Calculated results with some random noise added

compound  space group  case  functional  transition level above valence band (-2/-3) [eV]
hafnium oxide  Pca2₁  Mg_Hf–Si_Hf center  approximate HSE  4.68